Neural-network predictions for real and hypothetical materials (not calculations)

ML-HSE06 + SOC run on Al0.75Ga0.25N/In0.3125Al0.1875Ga0.5N on Al0.1875Ga0.8125N(0001) (remark: this method failed a lab check) finished: valence band offset Ev(Al0.75Ga0.25N) − Ev(In0.3125Al0.1875Ga0.5N) = -0.7 eV